Estimates for ideal, clean interfaces

We ran estimated r2SCAN+rVV10 on the zinc (0001) (P63/mmc)/sodium chloride (110) (Fm-3m) interface (remark: this method failed a lab check: work of separation) and found that its work of separation is 0.4 J m-2. We ran estimated r2SCAN+rVV10 on the niobium (110) (Im-3m)/Ir3Si (101) (I4/mcm) interface and found that its work of separation is 5.66 J m-2. When lead (111) bonded to Si-ended W5Si3-type pentatungsten trisilicide (110) is calculated with estimated r2SCAN+rVV10 (remark: this method has passed no lab check, and failed one on pairs that react), the work of separation is 1.15 J m-2. We ran estimated r2SCAN+rVV10 on the Th2N2Te (101) (I4/mmm)/KPrO2 (0001) (R-3m) interface and found that its work of separation is 0.6 J m-2. When the palladium silicide (0001) (P-62m)/SrAg5 (0001) (P6/mmm) interface is calculated with estimated r2SCAN+rVV10, the work of separation is 2.34 J m-2. We ran estimated r2SCAN+rVV10 on P-3c1 Mg4Ta2O9(0001) on R-3c TeO3(10-11) and found that its work of separation is 1.48 J m-2. When the rhenium (0001) (P63/mmc)/SrTl (110) (Pm-3m) interface is calculated with estimated r2SCAN+rVV10, the work of separation is 2.33 J m-2. When the silicon (111) (Fd-3m)/Rb2Se3 (110) (Cmc21) interface is calculated with estimated r2SCAN+rVV10, the work of separation is 0.81 J m-2. When the BaAg5 (11-21) (P6/mmm)/indium (001) (I4/mmm) interface is calculated with estimated r2SCAN+rVV10, the work of separation is 1.48 J m-2. When the copper (111) (Fm-3m)/manganese(II) fluoride (110) (P42/mnm) interface is calculated with estimated r2SCAN+rVV10 (remark: this method failed a lab check: work of separation), the work of separation is 0.64 J m-2. When the Hf2Te (100) (C2/m)/carbon (0001) (P63/mmc) interface is calculated with estimated r2SCAN+rVV10, the work of separation is 0.57 J m-2. When I4/mmm ZrH2(101) on I4/mcm Ta2B(001) is calculated with estimated r2SCAN+rVV10, the work of separation is 3.25 J m-2. We ran estimated r2SCAN+rVV10 on the yttrium monosilicide (001) (Cmcm)/gold (110) (Fm-3m) interface and found that its work of separation is 2.89 J m-2. When I4/mcm Pt3Ge(112) on R-3c LaAlO3(10-14) is calculated with estimated r2SCAN+rVV10 (remark: this method failed a lab check: work of separation), the work of separation is 1.52 J m-2. When the ScPt (111) (Pm-3m)/gold (110) (Fm-3m) interface is calculated with estimated r2SCAN+rVV10, the work of separation is 3.49 J m-2. We ran estimated r2SCAN+rVV10 on the lithium (100) (Im-3m)/KErS2 (10-14) (R-3m) interface (remark: this method failed a lab check: work of separation) and found that its work of separation is 0.92 J m-2.